* Tl8SiPt6 (space group I4/m): ML-PBEsol room-temperature resistivity 44.3 μΩ-cm
* Ge1 Os2 Tb2 (space group #15): ML-r2SCAN room-temperature resistivity 127 μΩ-cm
* PdTaIn2 (space group I4/mmm): ML-r2SCAN room-temperature resistivity 25.8 μΩ-cm
* Al5 In1 Mg1 N12 Sc5 (space group #47): ML-r2SCAN room-temperature resistivity 34.7 μΩ-cm
* P3 Si1 (space group #166): ML-r2SCAN room-temperature resistivity 21.8 μΩ-cm
* BaRu2In9 (space group P6/mmm): ML-PBEsol with spin–orbit coupling room-temperature resistivity 49 μΩ-cm
* Ag1 Au1 Sb4 (space group #10): ML-PBEsol with spin–orbit coupling room-temperature resistivity 18.1 μΩ-cm
* Ir4 Mn1 (space group #87): ML-PBEsol room-temperature resistivity 26.0 μΩ-cm
* ScO (space group Fm-3m): ML-r2SCAN room-temperature resistivity 26.7 μΩ-cm
* PdBiTe (space group P213): ML-PBEsol room-temperature resistivity 32.7 μΩ-cm
* La1 Nb3 W2 (space group #227): ML-r2SCAN room-temperature resistivity 96 μΩ-cm
* Ag2 Dy1 Th1 Zn2 (space group #129): ML-r2SCAN room-temperature resistivity 38.5 μΩ-cm
* Pt5SnY (space group P4/mmm): ML-PBEsol with spin–orbit coupling room-temperature resistivity 18.1 μΩ-cm
* Cu3 Ni10 Rh2 Sn1 (space group #71): ML-r2SCAN room-temperature resistivity 10.5 μΩ-cm
* Cu3 Y1 (space group #225): ML-r2SCAN room-temperature resistivity 20.9 μΩ-cm
* Ti12Bi5Mo4Pd3Pb3 (space group I4mm): ML-r2SCAN room-temperature resistivity 68 μΩ-cm